# ML estimates for possibly hypothetical materials

monoclinic SrPNiO6 (P2_1/m, monoclinic) / ML-r²SCAN / effective mass of electrons: 3.9 m_e
N8H5FeO3 (P2221) / ML-r2SCAN+rVV10 / effective mass of electrons: 18.8 m_e
monoclinic actinium copper oxide AcCu2O4 (C2/c, monoclinic) / ML-r²SCAN / effective mass of electrons: 1.71 m_e
ZnCo2CuP2O10 (P-3) / ML-r2SCAN+U / effective mass of electrons: 11.5 m_e
monoclinic C2H6ClNO4Se2 (P2_1/c, monoclinic) / ML-r2SCAN+rVV10 / effective mass of electrons: 3.1 m_e
hexagonal PuBr2F (P6_3/mmc, hexagonal) / ML-r2SCAN+rVV10 / effective mass of electrons: 21.3 m_e
orthorhombic phosphorus sesquisulfide (Pnnm, orthorhombic) / ML-r2SCAN+rVV10 / effective mass of electrons: 1.33 m_e
trigonal KNa2La2RhSe8 (P31c, trigonal) / ML-r2SCAN+rVV10 / effective mass of electrons: 0.67 m_e
orthorhombic calcium cobalt oxide CaCo2O4 (Cmcm, orthorhombic) / ML-r2SCAN+U / effective mass of electrons: 1.61 m_e
monoclinic Sn2TeMn3O8 (C2/m, monoclinic) / ML-r2SCAN+U / effective mass of electrons: 0.39 m_e
CdZn2F6 (C2) / ML-r²SCAN / effective mass of electrons: 0.46 m_e
monoclinic CsAcGeS4 (P2_1/m, monoclinic) / ML-r2SCAN+rVV10 / effective mass of electrons: 0.97 m_e
Li6MnBr8 (Fm-3m) / ML-r2SCAN+U+rVV10 / effective mass of electrons: 2.75 m_e
CsTlF4·2H2O (C2/c) / ML-r2SCAN+U / effective mass of electrons: 0.72 m_e
trigonal ordered Sc0.125In0.875N (P3m1, trigonal) / ML-r2SCAN+rVV10 / effective mass of electrons: 0.112 m_e
orthorhombic H30C18Se3O2F4 (Pnma, orthorhombic) / ML-r2SCAN+rVV10 / effective mass of electrons: 6.7 m_e
hexagonal ordered Mg0.25Cd0.75FeReO6 (P6_3/mmc, hexagonal) / ML-r2SCAN+U / effective mass of electrons: 5.5 m_e
monoclinic rubidium chromium copper chloride Rb2CrCu2Cl10 (C2, monoclinic) / ML-r2SCAN+U+rVV10 / effective mass of electrons: 5.4 m_e
Ca3MgBr8 (R-3m) / ML-r2SCAN+rVV10 / effective mass of electrons: 0.56 m_e
monoclinic MnSn5Te4S2 (C2/m, monoclinic) / ML-r2SCAN+rVV10 / effective mass of electrons: 0.239 m_e
monoclinic barium copper gallium phosphide BaCuGaP2 (C2/m, monoclinic) / ML-r2SCAN, over all directions / effective mass of electrons: 0.38 m_e
trigonal ordered Rb1.5Na0.5FeO4 (P-3m1, trigonal) / ML-r2SCAN+U / effective mass of electrons: 6.4 m_e
Cd2GeAs4 (Pnma) / ML-r2SCAN+rVV10 / effective mass of electrons: 0.208 m_e
orthorhombic BaGdAgSeTe2 (Cmcm, orthorhombic) / ML-r2SCAN+rVV10 / effective mass of electrons: 0.66 m_e